{"compound": "YZnGa3", "space_group": "C2, monoclinic", "method": "ML-r2SCAN meta-GGA", "heat of formation [eV per atom]": -0.5}
{"compound": "ZnGeIrO6", "space_group": "F-43m, cubic", "system": "evaluated at temperature T = 300 K", "method": "ML-r2SCAN meta-GGA", "isotopically pure lattice thermal conductivity [W/mK]": 8}